Estimated by a model fitted to DFT

- Si₂N₂O (No. 36), silicon vacancy complexed with an arsenic substitutional on nitrogen: ML-HSE06 (remark: shallow levels aren't counted) (+/2+) thermodynamic transition level above the valence band edge 1 eV
- rock-salt TaC, vacancy-assisted diffusion of substitutional germanium on carbon sites: ML-estimated r2SCAN migration barrier 4.41 eV
- corundum (Al₂O₃), strontium substitutional on aluminum complexed with an iron substitutional on aluminum: surrogate HSE06 binding energy of the complex for (Fe(Al)-Sr(Al))⁻ from Fe(Al)⁰ + Sr(Al)⁻ (positive means attraction) 0.32 eV
- zinc-blende BAs, interstitial iron complexed with arsenic on the boron site: estimated HSE06 binding energy of the complex for EF = Ev + Eg/2 (positive means attraction) 0.35 eV
- zinc-blende SiGe, interstitial nickel complexed with an oxygen substitutional on silicon, alloy with ordered site occupancy: estimated HSE06 binding energy of the complex for n-type limit, EF = Ec (positive means attraction) 1.09 eV
- alpha-quartz SiO₂ (No. 154), sulfur substitutional on oxygen complexed with a fluorine substitutional on oxygen: surrogate HSE06 (remark: shallow levels aren't counted) (+/2+) thermodynamic transition level above the valence band edge 0.49 eV
- zinc-blende ZnS (F-43m), Ni on Zn's site next to interstitial Co: ML-estimated HSE06 binding energy of the complex for (Ni(Zn)-Coᵢ)²⁺ from Ni(Zn)⁰ + Coᵢ²⁺ (positive means attraction) 0.25 eV
- baddeleyite-type HfO₂, nitrogen substitutional on oxygen complexed with a lutetium substitutional on hafnium: surrogate HSE06 binding energy of the complex for neutral pair from neutral constituents (positive means attraction) 1.63 eV
- HfZrO₄ (No. 7), rhenium substitutional on hafnium complexed with a nitrogen substitutional on oxygen, alloy with ordered site occupancy: ML-estimated HSE06 (remark: shallow levels aren't counted) (3-/2-) thermodynamic transition level above the valence band edge 5.06 eV
- C (Fd-3m), Sn on C's site next to interstitial Na: ML-estimated HSE06 (remark: shallow levels aren't counted) (-/+) thermodynamic transition level above the valence band edge 5.09 eV
- rutile SnO₂, zirconium substitutional on tin complexed with an aluminum substitutional on tin: ML-estimated HSE06 (remark: shallow levels aren't counted) (0/+) thermodynamic transition level above the valence band edge 0.37 eV
- zinc-blende GaAs, interstitial sodium complexed with interstitial iron: estimated HSE06 (remark: shallow levels aren't counted) (+/2+) thermodynamic transition level above the valence band edge 0.43 eV
- ZrO2 (P42/nmc), Mo migration by the interstitial mechanism, tetragonal, charge +3: ML-estimated HSE06 migration barrier 2.47 eV
- diamond cubic Si (No. 227), interstitial cobalt complexed with gold at a substitutional site: ML-estimated HSE06 binding energy of the complex for p-type limit, EF = Ev (positive means attraction) 0.46 eV
- 3C-SiC (No. 216), interstitial beryllium complexed with a sulfur substitutional on carbon: ML-predicted HSE06 (remark: shallow levels aren't counted) (+/2+) thermodynamic transition level above the valence band edge 2.2 eV
- wurtzite GaN, titanium substitutional on gallium complexed with a scandium substitutional on gallium: ML-predicted HSE06 binding energy of the complex for (Sc(Ga)-Ti(Ga))⁺ from Sc(Ga)⁰ + Ti(Ga)⁺ (positive means attraction) 0.13 eV